Rough figures, taken from calculations and perturbed at random

- AlN, vacancy-zinc pair (v_Al–Zn_Al): approximate HSE (remark: Zn_Al–v_Al(-4) may not be converged; Zn_Al–v_Al can rearrange into a lower defect; v_Al can rearrange into a lower defect) pair binding energy (Zn_Al^- + v_Al^3- ⇌ (Zn_Al–v_Al)^4-, energy released on pairing) -1.93 eV
- 4H-SiC (P63mc), S on C's site next to interstitial O: approximate HSE (remark: S_C–O_i(+2) is lower with its parts further apart) (2+/0) charge transition level above the VBM 1.49 eV
- GaN, vacancy-manganese pair (v_N–Mn_Ga): approximate HSE (0/-) charge transition level below the CBM -0.24 eV
- InGaZnO4 (P2/m, #10), vacancy-zinc pair (v_In–Zn_Ga), ordered mixed crystal: approximate HSE (remark: Zn_Ga–v_In(+1) can rearrange into a lower defect; the host may rearrange around Zn_Ga–v_In(+1); a lower state of Zn_Ga–v_In(+1) may be missing; Zn_Ga–v_In(0) can rearrange into a lower defect; the host may rearrange around Zn_Ga–v_In(0); Zn_Ga–v_In can rearrange into a lower defect) (+/0) charge transition level above the VBM 0.15 eV
- low quartz (SiO2), nitrogen-boron pair (N_O–B_Si): approximate HSE (remark: B_Si–N_O(+2) has rearranged away from the named sites; the host may rearrange around B_Si–N_O(+2)) pair binding energy (B_Si^+ + N_O^+ ⇌ (B_Si–N_O)^2+, energy released on pairing) 3.34 eV
- GaP, vacancy-tellurium pair (v_P–Te_P): approximate HSE (remark: Te_P–v_P can rearrange into a lower defect; v_P(-3) can rearrange into a lower defect; v_P can rearrange into a lower defect; a lower state of v_P(-3) may be missing) pair binding energy (EF at the CBM, energy released on pairing) 0.69 eV
- β-Ga2O3 (C2/m), N on O's site next to Si on Ga's site: approximate HSE (2+/+) charge transition level above the VBM 1.29 eV
- alpha-Al2O3, oxygen-lanthanum pair (O_i–La_Al): approximate HSE pair binding energy (La_Al^+ + O_i^+ ⇌ (La_Al–O_i)^2+, energy released on pairing) 0.4 eV
- o-HfO2 (Pca21, #29), silicon-lanthanum pair (Si_Hf–La_Hf): approximate HSE (remark: the host may rearrange around La_Hf–Si_Hf(+2); the host may rearrange around La_Hf(+1)) pair binding energy (La_Hf^+ + Si_Hf^+ ⇌ (La_Hf–Si_Hf)^2+, energy released on pairing) 0.25 eV
- GaAs, vacancy-mediated sulfur diffusion on the arsenic sublattice, q=-2: approximate HSE migration barrier for 3D diffusion 2.77 eV
- zinc-blende SiGe, antimony-boron pair (Sb_Si–B_Si), ordered mixed crystal: approximate HSE (remark: B_Si(-1) can rearrange into a lower defect) pair binding energy (neutral pair from neutral constituents, energy released on pairing) 1.7 eV
- HfZrO4 (Pc, #7), titanium-gallium pair (Ti_Hf–Ga_Hf), ordered mixed crystal: approximate HSE pair binding energy (Ga_Hf^- + Ti_Hf^2- ⇌ (Ga_Hf–Ti_Hf)^3-, energy released on pairing) -0.38 eV